Estimated by a model fitted to DFT

| Compound | Space group | Case | Method | Pair binding energy for (Be_i–H_i)^{3+} from Be_i^{2+} + H_i^{+} (positive = bound) [eV] |
|---|---|---|---|---|
| wurtzite GaN | P63mc | interstitial Be next to interstitial H | ML-DFT-HSE06 | -0.73 |